At the ML-r2SCAN level, Ga/Lu site exchange in LuGa$_{3}$ (P6$_{3}$/mmc, hexagonal) (charge: 0) shows an energy to exchange two nearby atoms of 3.00 eV. According to ML-r2SCAN, Cu/Al site exchange in Y$_{3}$Al$_{7}$CuAu (Amm2, orthorhombic) (charge: 0) has an energy to exchange two nearby atoms of 0.27 eV. According to ML-r2SCAN+rVV10, Sn and Te on each other's sites in Sn4Te3 (R-3m) (charge: 0) has an energy to exchange two nearby atoms of 0.79 eV. According to ML-r2SCAN, Ru/Ag site exchange in Y$_{8}$RuAg$_{2}$ (C2/m, monoclinic) (charge: 0) has an energy to exchange two nearby atoms of 0.34 eV. According to ML-r2SCAN, Ba/Rh site exchange in Ir$_{5}$RhBa$_{2}$B$_{2}$ (P4/mbm, tetragonal) (charge: 0) has an energy to exchange two nearby atoms of 3.39 eV. At the ML-r2SCAN level, F/O site exchange in KNbO$_{2}$F$_{2}$ (Pnma, orthorhombic) (charge: 0) shows an energy to exchange two nearby atoms of 0.77 eV. According to ML-r2SCAN+U, Sr and O on each other's sites in SrNi2(AsO4)2 (I41cd) (charge: 0) has an energy to exchange two nearby atoms of 7.30 eV. At the ML-r2SCAN level, Zn and U on each other's sites in Ba2ZnUO6 (R-3) (charge: 0) shows an energy to exchange two nearby atoms of 3.26 eV. According to ML-r2SCAN, In/Sc site exchange in La$_{3}$Mg$_{5}$Sc$_{3}$In$_{5}$ (R$\bar{3}$m, rhombohedral) (charge: 0) has an energy to exchange two nearby atoms of 1.21 eV. At the ML-r2SCAN+rVV10 level, Ca/Bi site exchange in KCaBiCl$_{6}$ (P$\bar{3}$1c, trigonal) (charge: 0) shows an energy to exchange two nearby atoms of 0.35 eV. At the ML-r2SCAN level, Si/Ni site exchange in Ti$_{3}$Ni$_{12}$Si (P4/mmm, tetragonal) (charge: 0) shows an energy to exchange two nearby atoms of 1.06 eV. According to ML-r2SCAN, Al/Y site exchange in Y$_{13}$Al$_{14}$ (C2/m, monoclinic) (charge: 0) has an energy to exchange two nearby atoms of 1.58 eV. At the ML-r2SCAN+rVV10 level, Hf/Se site exchange in Hf$_{3}$Se$_{5}$ (P31m, trigonal) (charge: 0) shows an energy to exchange two nearby atoms of 7.41 eV. According to ML-r2SCAN+rVV10, Sr and Sb on each other's sites in Sr3Sb2O (Ima2) (charge: 0) has an energy to exchange two nearby atoms of 4.34 eV. At the ML-r2SCAN level, P/Ga site exchange in BaCuGaP$_{2}$ (Pmc2$_{1}$, orthorhombic) (charge: 0) shows an energy to exchange two nearby atoms of 2.27 eV. According to ML-r2SCAN, Mg/Sn site exchange in magnesium metastannate (R$\bar{3}$, rhombohedral) (charge: 0) has an energy to exchange two nearby atoms of 1.33 eV.